Ag1 In2 Sr1 Zn2 (No. 164)
functional: ML-r²SCAN
G: 25.9 GPa

AuZn on InAlP2(001)
functional: ML-r2SCAN with HSE06 band edges
remark: this method failed a lab check
E_c − E_F at the interface: 1.32 eV

As1 Cs3 O11 Zr2 (No. 9)
functional: ML-r2SCAN+rVV10
electron effective mass: 2.12 m0

radium(110) grown on titanium carbide (100)
functional: ML-r2SCAN+rVV10
remark: this method failed a lab check
ideal work of separation (W_sep): 1.21 J m-2

Ir3 Mn4 Pt3 Zn14 (No. 1)
functional: ML-r²SCAN
predicted energy gap: 0.00 eV

amorphous hafnium scandium zirconium yttrium oxynitride (Sc/(Hf+Sc+Zr+Y) = 0.23, Zr/(Hf+Sc+Zr+Y) = 0.21, Y/(Hf+Sc+Zr+Y) = 0.13, N/(N+O) = 0.13)
functional: ML-r²SCAN
remark: a learned potential made the glass
dielectric constant κ (static): 21.9

Cu6 O8 Si1 (No. 200)
functional: ML-HSE
predicted energy gap: 3.02 eV

silver(100) grown on barium hydride chloride (001)
functional: ML-r2SCAN+rVV10
remark: this method failed a lab check
ideal work of separation (W_sep): 0.46 J m-2

Bi1 Sb1 Te3 (0001) (No. 162)
functional: ML-r²SCAN
ionization energy: 5.31 eV

Cr5S8 (C2/m), S migration by the vacancy mechanism, charge: -2, path: the easiest
functional: ML-r2SCAN on a learned potential's paths
E_mig: 1.38 eV

Fm-3m Cs2PbCl6(111) on I-42d CuGaSe2(110)
functional: ML-r2SCAN+rVV10
remark: this method failed a lab check
ideal work of separation (W_sep): 0.44 J m-2

Al3 Mg1 Ni1 (No. 62)
functional: ML-r²SCAN
bulk modulus K: 91 GPa